compound	space group	case	functional	remark	result
Pb3O2S	Pmmn, #59	-	ML-HSE06 with spin-orbit coupling	-	predicted energy gap 1.39 eV
Ag2GaAlO4	P-3m1	Si on Ga's site	ML-DD-RSH-CAM	further charges may be stable	(+/0) defect level above the top of the valence band 3.04 eV
ErGa2/Cd2SeTe(001) metal-semiconductor junction	-	-	ML-r2SCAN with HSE06 band edges	this method failed a lab check; 4f levels left out	Schottky barrier to the conduction band -0.16 eV
Zr5Te4(110)/hafnium digermanide (010), fit 4	-	-	ML-r2SCAN+rVV10	this method failed a lab check	ideal work of separation 1.61 J/m²
Al3Sn2Au4 (0001)	P-3m1, #164	-	ML-r2SCAN+rVV10	-	surface energy γ 0.71 J/m²
zinc(0001)/Al2SiO5(101) interface	-	-	ML-r2SCAN+rVV10 with HSE06 band edges	-	Schottky barrier to the conduction band 2.52 eV
Cu6SnWS8	F-43m, #216	substitutional Sb on the Sn site (SbSn)	ML-hybrid DFT (HSE06)	further charges may be stable	(0/−) defect level above the top of the valence band 1.45 eV
interface of β-Al0.5In0.25Ga1.25O3 with β-AlGaO3, strained to β-Al0.25Ga1.75O3 (001)	-	-	an ML model of a dielectric-dependent hybrid+SOC	this method failed a lab check	band offset VBM(β-Al0.5In0.25Ga1.25O3) − VBM(β-AlGaO3) 0.19 eV
Sc2Au3P4	C2/m, #12	-	ML-PBEsol+SOC	-	intrinsic resistivity at 300 K 48 micro-ohm cm
VNi3/AlGaN2(10-10) metal-semiconductor junction	-	-	ML-DFT (r2SCAN)	-	areal energy density of the interface 1.85 J/m²
Cu3Mn3Te8	R-3m, #166	-	ML-DFT (r2SCAN)	-	compression modulus 56 GPa
amorphous Al0.57Ti0.43Ox	-	-	ML-r2SCAN with HSE06's shift	a learned potential made the glass; this method failed a lab check	predicted optical band gap (Tauc) 4.23 eV
Cu2Y2Br3Bi	C2, #5	H interstitial defect (H_{i})	an ML model of the study of a defect (r2SCAN+rVV10, against HSE06's band edges)	further charges may be stable	defect formation energy E_f (EF at midgap, most favorable chemical potentials) 0.78 eV
Sr2TiRuO8	P1, #1	-	ML-DFT (r2SCAN)	-	G-modulus 30.4 GPa
hafnium monosilicide (210) on an aluminum tantalate (010) substrate	-	-	ML-r2SCAN+rVV10 with HSE06 band edges	this method failed a lab check	Schottky barrier to the conduction band 0.72 eV
Ca2LaAlN	P4/mmm	-	ML-hybrid DFT (HSE06)	-	predicted energy gap 0.00 eV